ML-r2SCAN+U and HSE06 predicts that PbScSbO6 (P42nm) has a total (electronic + ionic) dielectric constant of 14.2.
ML-r2SCAN gives amorphous (GeO2)0.639(Al2O3)0.306(Sc2O3)0.054 (remark: a learned potential made the glass) an energy of formation of -2.64 eV per atom.
ML-r2SCAN+rVV10 predicts that Rb2Bi2O3F2 (C2/m) has a hole mass of 2.46 m_0.
ML-r2SCAN+rVV10 predicts that Tl2SeBr2Cl4 (P1) has a conduction-band effective mass of 0.92 m_0.
ML-r2SCAN predicts that the (21-32) surface of La3Zn15Ni3Ir (P6mm) has a surface energy σ of 1.26 J m-2.
ML-r2SCAN gives Ac3Ta3N8 (P4/mbm) a modulus of rigidity (G) of 107 GPa.
ML-r2SCAN with HSE06 band edges predicts that TaSn2 on AlAs(001) (remark: this method failed a lab check) has an electron Schottky barrier of 0.98 eV.
ML-r2SCAN+rVV10 predicts that Mo2C(010) deposited on CsICl2(11-20) (remark: this method failed a lab check) has an interface separation energy of 1.94 J m-2.
ML-r2SCAN and HSE06 gives CuHf2TeO8 (Cmmm) a total (electronic + ionic) dielectric constant of 17.0.
ML-r2SCAN predicts that LaSi2 on top of InP(001) has a γ_int of -0.35 J m-2.
ML-r2SCAN+rVV10 with HSE06 band edges gives Pb(001) on CaF2(110) (fluorite structure) an electron Schottky barrier of 4.46 eV.
ML-r2SCAN gives NiRu2Ga3 (Cmmm) a Drude plasma frequency of 4.84 eV.
ML-DD-RSH-CAM gives S_{F} in BaSrAg2Te2F2 (P4mm) (remark: further charges may be stable) a trap level E_t − E_v (0/-1) of 0.27 eV.
ML-r2SCAN gives a TiSr gate on ZrO2 (remark: a learned potential made the glass) an unrelaxed work of adhesion of 3.34 J m-2.
ML-r2SCAN gives Cu3Ag2Sb5Te10 (Pnma) a r2SCAN-BTE orientationally averaged lattice thermal conductivity at 300 K in the isotopically pure limit of 0.57 W/(m K).
ML-r2SCAN+rVV10 with HSE06 band edges gives Zn(0001) on NaTaO3(120) (orthorhombic perovskite structure) an electron Schottky barrier of -0.02 eV.
ML-r2SCAN gives Sr3Pt2Zn(100) surface (Pnma) a workfunction of 2.65 eV.
ML-r2SCAN+rVV10 gives CoPt(101) deposited on cubic C(111) (remark: this method failed a lab check) an interface separation energy of 5.26 J m-2.
ML-r2SCAN predicts that Na2AlSbSe4 (P21/m) has a modulus of rigidity (G) of 14.2 GPa.
ML-r2SCAN predicts that paired Fe-on-Mn and Mn-on-Fe antisites in Fe2MnZn (I4mm) (charge: 0) has a close anti-site pair energy of -0.06 eV.
ML-HSE06 predicts that Y3Sb5O12 (I213) has an estimated bandgap energy of 3.94 eV.
ML-r2SCAN+rVV10 predicts that amorphous Si50Se44Te6 (remark: a learned potential made the glass) has a Young's modulus E of 29.6 GPa.
ML-r2SCAN predicts that La3Mn2N6 (I4/mmm) has an estimated bandgap energy of 0.00 eV.
ML-r2SCAN predicts that Ba2Ta3O9 (P21) has an estimated bandgap energy of 0.00 eV.
ML-r2SCAN+rVV10 with HSE06 band edges predicts that the cubic C(110)/PbTe(110) heterointerface has a valence band lineup (C measured from PbTe) of -0.77 eV.
ML-r2SCAN predicts that BaSr2In3Ag3Au3 (P-1) has a heat of formation of -0.51 eV per atom.
ML-HSE06 + SOC gives the AlxGa1−xSb (x = 0.5)/InxAl1−xAs (x = 0.5625) interface on a (001) InP substrate (remark: this method failed a lab check) a valence band lineup (Al0.5Ga0.5Sb measured from In0.5625Al0.4375As) of 0.91 eV.
ML-r2SCAN+rVV10 gives the (110) surface of Al4SnSb2Se (I-42m) (from the bulk band edges) an ionization energy of 5.05 eV.
ML-r2SCAN+D3 gives amorphous As22Si15Ga6Te35Se22 (remark: a learned potential made the glass) an energy of formation of -0.09 eV per atom.
ML-r2SCAN+rVV10 predicts that RuSb2(010) deposited on MgI2(0001) (remark: this method failed a lab check) has an interface separation energy of 0.23 J m-2.
ML-r2SCAN gives apatite-type Ba5V3O12F a hole mass of 15.6 m_0.
ML-r2SCAN predicts that CaSrYBiO6 (F-43m) has a conduction-band effective mass of 0.49 m_0.